Task: estimate the ML-r²SCAN result for BaSnRuS5 (space group P-1).
Answer: E_f -1.0 eV atom⁻¹

Q: What does ML-r²SCAN give for GeSc2Pd (space group Cmcm, No. 63)?
A: The E_f is -0.9 eV atom⁻¹.